Throughout this document, values are a machine-learned model's estimates of what the named functional would produce, not calculations or measurements. Some random noise has been added.

ML-predicted HSE06 binding energy (cost of moving the two defects far apart, all species neutral) for an interstitial Nb atom and substitutional Na on the Cu site in adjacent positions in the Cu2O lattice: about 1.3 eV.
Turning to 4H-SiC with one Be atom in place of a host Si atom sitting right next to the S_C substitutional defect, the ML-predicted HSE06 defect binding energy (pair and separate parts all uncharged, positive means bound) amounts to about 4.66 eV.
Note on a single Hf atom replacing Ga and the Cr interstitial side by side in wurtzite GaN (remark: all defects neutral): pairwise binding energy with ML-predicted HSE06 is 0.8 eV.
ML-predicted HSE06 predicts the pair binding energy (energy of the isolated neutral defects minus that of the neutral pair) for one Te atom in place of a host O atom paired with the Cr-on-Al substitution at nearest-neighbour distance in Al2O3 (C2/m) to be about 1.8 eV.
We report the ML-predicted HSE06 neutral binding energy (referenced to the two isolated neutral defects, positive if pairing is favoured) for the 1NN complex of S at a site normally held by O with one S atom in an interstitial position in MgO (Fm-3m) as -0.09 eV.
Evaluating the neutral-pair binding energy for substitutional Zn on the Te site and an adsorbed Al atom side by side in monolayer MoTe2 with ML-predicted HSE06 gives 1.26 eV.
We consider a complex of a single S interstitial and W at a site normally held by Zn at nearest-neighbour separation in ZnSe, for which the ML-predicted HSE06 complex binding energy (sum of the two neutral formation energies minus that of the neutral pair) is 3.0 eV.
For a single Ni interstitial next to N on the O sublattice in BeO (P63mc) (remark: all defects neutral), ML-predicted HSE06 gives the pairwise binding energy as 6.50 eV.
For reference, the ML-predicted HSE06 neutral complex binding energy for Zn substituting for Hf directly beside As on the O sublattice in hafnon, HfSiO4 is 4.0 eV.
Q: What is the ML-predicted HSE06 binding energy (neutral pair relative to its separate neutral parts, positive if bound) for the 1NN complex of Sr at a site normally held by Ce with a single F atom replacing O in fluorite CeO2? A: 3.93 eV.
